Surrogate-model predictions

Within surrogate r²SCAN+rVV10, Im-3m Mo(110) on Fm-3m SrF2(111) (remark: this method failed a lab check: work of separation) is found to have an ideal work of separation of 0.6 J m⁻².